Within ML-r²SCAN, Y3Mg2TiTe8 (R-3m, rhombohedral) is found to have a m_h of 4.2 m_e.

Rb2AgSb (Cmcm, orthorhombic) was studied in ML-r2SCAN+rVV10, where its m_h equals 3.03 m_e.

SrSeO2 (C2/c, monoclinic) was studied in ML-r2SCAN+rVV10, where its m_h equals 2.04 m_e.

Within ML-r2SCAN+rVV10, C30H14F10 (P-1, triclinic) is found to have a m_h of 6.3 m_e.

Within ML-r²SCAN, BaSr3O4 (R-3, rhombohedral) is found to have a m_h of 1.91 m_e.

Within ML-r²SCAN, LaAgP4O12 (P21/c) is found to have a m_h of 29.2 m_e.

Within ML-r²SCAN, BaVF7 (P21/m, monoclinic) is found to have a m_h of 7.5 m_e.

Within ML-r2SCAN+rVV10, Cs6As2Se7S (P21/c) is found to have a m_h of 7.0 m_e.

Within ML-r²SCAN, VCrRh22O36 (P2/m, monoclinic) is found to have a m_h of 5.3 m_e.

Within ML-r2SCAN+rVV10, FrAg4Cl5 (Immm, orthorhombic) is found to have a m_h of 1.08 m_e.

C8H10F3N3O3 (P-1, triclinic) was studied in ML-r2SCAN+rVV10, where its m_h equals 11.6 m_e.

Ga2Ni7Mo3O15 (P-1) was studied in ML-r2SCAN+U, where its m_h equals 8.3 m_e.

C28H24N6 (P-1, triclinic) was studied in ML-r2SCAN+rVV10, where its m_h equals 7.1 m_e.

Hg2ZnO3 (C2/c, monoclinic) was studied in ML-r2SCAN+rVV10, where its m_h equals 1.66 m_e.

Within ML-r2SCAN+rVV10, Na2H2Si2Se6·6H2O (C2/c, monoclinic) is found to have a m_h of 3.11 m_e.

Ga6SnTe10 (C2, monoclinic) was studied in ML-r2SCAN+rVV10, where its m_h equals 1.03 m_e.

Within ML-r2SCAN+U, ScCrV2O6 (P1, triclinic) is found to have a m_h of 8.3 m_e.

C8H10CuN6S2 (P-1, triclinic) was studied in ML-r2SCAN+rVV10, where its m_h equals 13.5 m_e.

BaLa4Sn4O15 (P3c1, trigonal) was studied in an ML model of a calculation of effective masses (r2SCAN on HSE06's structure, without spin-orbit coupling), where its mean hole effective mass m_h* equals 4.3 m_e.

Within ML-r2SCAN+U, ZnScO(AsO4) (Fmm2, orthorhombic) is found to have a m_h of 2.80 m_e.

Within ML-r2SCAN+rVV10, YAuSnSeS2 (Cmcm, orthorhombic) is found to have a m_h of 0.42 m_e.

Within ML-r2SCAN+rVV10, Rb4AgCl6 (P4/mnc, tetragonal) is found to have a m_h of 2.57 m_e.

Within ML-r²SCAN, Tl2Si2O5 (Fm-3) is found to have a m_h of 4.0 m_e.

C12H8CdN2O3S2 (P-1, triclinic) was studied in ML-r2SCAN+rVV10, where its m_h equals 6.3 m_e.